These calculated values have been blurred a little, so none is exact.

The approximate r2SCAN with HSE06 band edges result for the hole barrier of VB on Si(110) (remark: this method failed its lab check) is about 0.8 eV.
The entry for the aluminum-chlorine pair (Al_Zn–Cl_Te) in TeZn (remark: the host may rearrange around Al_Zn–Cl_Te(0); Al_Zn–Cl_Te can rearrange into a lower defect) records the approximate HSE06 binding energy (positive if they attract) (between neutral defects) as 1.31 eV.
At the approximate HSE06+SOC level, the segregation energy from the bulk for the B-on-Si substitution with 6 Ti and 1 Si neighbours in the film of the a-Ti0.50Si0.50-on-Si contact (site 10, sample 17) is about -0.8 eV.
The entry for the germanium–vacancy pair moving on the carbon sublattice in diamond-cubic C (No. 227, charge state -2) records the approximate HSE06 top of the highest hop in which the guest moves as about 8.0 eV.
